Cs3K3Ca2Tc3F22 in R3, Sr on Cs's site / ML-r²SCAN with HSE06 band edges (remark: further charges may be stable) / transition level above valence band (+1/0): 3.26 eV
orthorhombic InVO4 in Cmcm, Zr-on-In substitution / ML-HSE06 (remark: further charges may be stable) / transition level above valence band (+1/0): 3.71 eV
cubic AlAs in F-43m, As-on-Al antisite / ML-HSE06 (remark: further charges may be stable) / transition level above valence band (+1/0): 1.11 eV
Pb2As2O7 in Imma, interstitial Pb / ML-HSE06 (remark: further charges may be stable) / transition level above valence band (+1/0): 1.94 eV
tetragonal Zn2GaPN4 in I-4, Ga-on-Zn antisite / ML-DD-RSH-CAM (remark: further charges may be stable) / transition level above valence band (+1/0): 4.47 eV
tetragonal Cu3Ti2O7 in I4/mmm, Ti interstitial / ML-DD-RSH-CAM (remark: further charges may be stable) / transition level above valence band (+1/0): 3.18 eV
monoclinic C6H5OF in P2_1, C-on-F antisite / ML-HSE06 (remark: further charges may be stable) / transition level above valence band (+1/0): 0.64 eV
InAlO3 in Pna21, Sn on In's site / ML-r²SCAN with HSE06 band edges (remark: further charges may be stable) / transition level above valence band (+1/0): 3.95 eV
monoclinic Ba2Ca(BO3)2 in C2/m, Be-on-B substitution / ML-HSE06 (remark: further charges may be stable) / transition level above valence band (+1/0): 0.55 eV
orthorhombic SrMgSe2 in Pmc2_1, Se-on-Mg antisite / ML-r²SCAN+rVV10 with HSE06 band edges (remark: further charges may be stable) / transition level above valence band (+1/0): 0.69 eV
Sn(IO3)4 in P-1, Cr on Sn's site / ML-HSE06 (remark: further charges may be stable) / transition level above valence band (+1/0): 0.62 eV
rhombohedral NaErS2 in R-3m, Zr-on-Er substitution / ML-DD-RSH-CAM (remark: further charges may be stable; 4f levels left out) / transition level above valence band (+1/0): 3.03 eV
tetragonal HgCdTe2 in P-4m2, Tb-on-Cd substitution / ML-r²SCAN+rVV10 with HSE06 band edges (remark: further charges may be stable; 4f levels left out) / transition level above valence band (+1/0): 0.69 eV
tetragonal YVO4 in I4_1/amd, Cl-on-O substitution / ML-HSE06 (remark: further charges may be stable) / transition level above valence band (+1/0): 2.99 eV
trigonal Zn2SeS in P3m1, Se interstitial / ML-r²SCAN+rVV10 with HSE06 band edges (remark: further charges may be stable) / transition level above valence band (+1/0): 0.46 eV
orthorhombic Ba2CaBi2 in Cmc2_1, Cr-on-Ca substitution / ML-r²SCAN+rVV10 with HSE06 band edges (remark: further charges may be stable) / transition level above valence band (+1/0): 0.20 eV